Machine-learning estimates, not calculations

alpha-quartz SiO2, C on O's site next to K on Si's site by estimated HSE06 => energy lowering upon pairing, C_O(+2) + K_Si(0) → C_O–K_Si(+2) 8.33 eV
diamond cubic Si (space group Fd-3m), interstitial Na next to interstitial vanadium (V, which isn't a vacancy) by ML-predicted HSE06 => binding energy (positive if they attract) (Fermi level at the conduction band's bottom) 0.57 eV
wurtzite AlN (space group P63mc), one Sc atom in place of a host Al atom adjacent to Al at an interstitial site by estimated HSE06 => binding energy (attraction positive) for Sc_Al(0) + Al_i(+2) → Sc_Al–Al_i(+2) 0.61 eV
HfZrO4 (space group Pc), carbon atom occupying an oxygen site paired with a Sb_Hf substitution, an ordered alloy by ML-estimated HSE06 => binding energy (positive if they attract) (C_O(+6) + Sb_Hf(+1) → C_O–Sb_Hf(+7)) -0.92 eV
hexagonal La2O3, C on the La sublattice and Zn on the La sublattice on neighbouring sites by ML-predicted HSE06 => neutral complex dissociation energy 4.65 eV
4H-SiC, Ge on C's site next to interstitial F by estimated HSE06 => association energy for Ge_C(0) + F_i(+1) → Ge_C–F_i(+1) 0.47 eV
m-ZrO2, Y substituting for Zr immediately neighbouring a single O interstitial by surrogate HSE06 => binding energy of the +1 complex 0.82 eV
beta-Ga2O3 (space group C2/m), Ge on Ga's site next to O on Ga's site by ML-estimated HSE06 => fixed-charge binding energy for Ge_Ga(+1) + O_Ga(0) → Ge_Ga–O_Ga(+1) 0.3 eV
InGaZnO4 (space group P2/m), Sr_In-O_i complex, an ordered alloy by estimated HSE06 => reaction energy gain for Sr_In(+1) + O_i(+1) → Sr_In–O_i(+2) 0.79 eV
germanium, Bi_Ge-V_Ge pair by surrogate HSE06 => binding energy (positive if they attract) (between neutral defects) 1.91 eV
C (space group Fd-3m), extra, interstitial Li atom beside Sn at a C site by surrogate HSE06 => charge-conserving binding energy for Sn_C(0) + Li_i(-1) → Sn_C–Li_i(-1) 2.39 eV
rutile TiO2, first-neighbour pair formed by substitutional Mg on the Ti site and Sr occupying one Ti site by ML-predicted HSE06 => binding energy with the Fermi level at the host's own trapped hole's level 0.76 eV
monoclinic HfO2 (space group P21/c), Si in place of one O atom next to a N interstitial by ML-estimated HSE06 => neutral-state association energy 3.45 eV
wurtzite ZnO (space group P63mc), nearest-neighbor pair of interstitial N and Cu at a Zn site by estimated HSE06 => binding energy (attraction positive) for Cu_Zn(0) + N_i(-1) → Cu_Zn–N_i(-1) 0.52 eV
wurtzite GaN (space group P63mc), first-neighbour pair formed by C on the N sublattice and one Na atom in place of a host Ga atom by surrogate HSE06 => energy released by the reaction C_N(-1) + Na_Ga(-1) → C_N–Na_Ga(-2) 0.25 eV
MgO (space group Fm-3m), interstitial Be next to interstitial Ni by estimated HSE06 => binding energy for all-neutral constituents 0.66 eV
rutile SnO2 (space group P42/mnm), Ta at a Sn site beside Nb on the Sn site by ML-estimated HSE06 => Fermi-level-dependent binding energy at mid-gap -0.22 eV
HfSiO4 (space group I41/amd), nearest-neighbor pair of a zirconium atom occupying a hafnium site and tantalum replacing a hafnium atom by ML-HSE06 => binding energy for Ta_Hf(-1) + Zr_Hf(0) → Ta_Hf–Zr_Hf(-1) 0.18 eV
rhombohedral LaAlO3, Sn on Al's site next to interstitial F by ML-estimated HSE06 => binding energy (positive if they attract) (between neutral defects) 4.43 eV
zinc-blende BAs, extra, interstitial H atom beside a Cl_i interstitial by ML-estimated HSE06 => complex binding energy with E_F at the valence band's top 0.25 eV
α-Al2O3 (space group R-3c), Cr at an interstitial site as a nearest neighbour of the La_Al substitutional defect by surrogate HSE06 => binding energy in the neutral charge state 0.42 eV
zinc-blende GaAs, 1NN complex of an interstitial H atom with one Fe atom in place of a host Ga atom by ML-estimated HSE06 => E_B (neutral) 1.8 eV
sphalerite (ZnS), Li_Zn substitutional defect and the F interstitial side by side by ML-estimated HSE06 => charge-conserving binding energy for Li_Zn(-1) + F_i(+1) → Li_Zn–F_i(0) 1.04 eV
bulk 2H-MoS2, complex of As substituting for Mo and a P_S substitution by ML-HSE06 => binding energy in the neutral charge state 1.06 eV
wurtzite BeO, N on O's site next to a vacancy of O by ML-estimated HSE06 => binding energy (positive if they attract) (N_O(-1) + v_O(+1) → N_O–v_O(0)) 0.95 eV
bixbyite In2O3 (space group Ia-3), Sn on the In sublattice as a nearest neighbour of S on the O sublattice by estimated HSE06 => equilibrium binding energy at mid-gap -0.5 eV
sinoite (Si2N2O), Be at an interstitial site directly beside an empty Si lattice site by surrogate HSE06 => binding energy for v_Si(-4) + Be_i(0) → v_Si–Be_i(-4) 2.21 eV
zinc-blende AlAs, Sn_Al-Te_As pair by ML-HSE06 => binding energy associated with Sn_Al(+1) + Te_As(+1) → Sn_Al–Te_As(+2) -0.51 eV
quartz-type GeO2, Mg on the Ge site next to a Na atom occupying a Ge site by ML-predicted HSE06 => neutral binding energy 2.95 eV
beta-Si3N4, Ge occupying one Si site paired with a single As atom replacing N at nearest-neighbour distance by surrogate HSE06 => binding energy, neutral complex from neutral partners 0.27 eV
cuprite Cu2O, beryllium at a copper site beside aluminum replacing a copper atom by ML-predicted HSE06 => neutral binding energy -0.22 eV